Task: estimate the ML-HSE06 result for BaZn(CO3)2 [R-3, rhombohedral].
Answer: predicted E_g 5.9 eV

Q: What does ML-HSE06 give for La2AuSi2 [P4/mbm, tetragonal]?
A: The predicted E_g is 0.0 eV.

Q: What does ML-HSE06 give for Mg5Cu4Ge [P321, trigonal]?
A: The predicted E_g is 0.0 eV.

Task: estimate the ML-HSE06 with spin-orbit coupling result for BiSb [R3m, rhombohedral].
Answer: predicted E_g 0.0 eV